Q: What does ML-r2SCAN+rVV10 with HSE06 band edges give for Ag(111) on SiO2(100) (rutile structure)?
A: The n-type barrier height is 2.09 eV.

Task: estimate the ML-r2SCAN+rVV10 with HSE06 band edges result for W(110) on BAs(110) (zinc blende structure).
Answer: n-type barrier height 1.38 eV